# Values estimated by a neural network for known or invented materials

compound; space group; case; functional; remark; result
ZnCN2 (zinc cyanamide); Pna2_1; N on the Zn site; ML-hybrid DFT (HSE06); further charges may be stable; (+1/0) level relative to the valence band maximum 1.08 eV
Mg5ZrPd4; P4/mmm; neutral Zr monovacancy, Zr-rich growth conditions; ML-DFT (r2SCAN); -; E_f 1.17 eV
CsBaCaSbTe4; C2/c; -; ML-hybrid DFT (HSE06); -; predicted band gap 1.85 eV
FeTiN; I-42m; -; ML-DFT (r2SCAN); -; shear modulus of elasticity 115 GPa
Na6CdSi6S16; P42/m; (110) surface; ML-DFT (r2SCAN); -; surface energy σ 0.24 J m-2
Zn3MoO6; P-42_1m; (101) slab, from the bulk band edges; ML-hybrid DFT (HSE06); -; ionization potential (IP) 7.77 eV
Fm-3m Au(100) on top of P4/nmm ThOSe(001); -; -; ML-r²SCAN+rVV10 with HSE06 band edges; this method failed a lab check; Schottky barrier to the conduction band -0.15 eV
HfMo2/AlGaN2(000-1) Schottky contact; -; -; ML-r²SCAN with HSE06 band edges; this method failed a lab check; Schottky barrier to the conduction band 1.20 eV
Ca4PCl5; C2/m; -; ML-r²SCAN+rVV10; -; effective hole mass 1.10 m0
single-layer HfSe2 supported on Ir(111); -; -; ML-r²SCAN+rVV10 with HSE06 band edges; this method failed a lab check; Schottky barrier to the conduction band 0.43 eV
interface of InP0.625As0.375 with Cd0.5Zn0.5Se, (001) orientation, at the in-plane lattice constant of In0.6875Al0.3125As; -; -; ML-HSE06+SOC; this method failed a lab check; electron barrier from InAs0.375P0.625 into Zn0.5Cd0.5Se 0.17 eV
CrCo3Ru4; P-6m2; -; ML-DFT (r2SCAN); -; formation enthalpy 0.16 eV atom⁻¹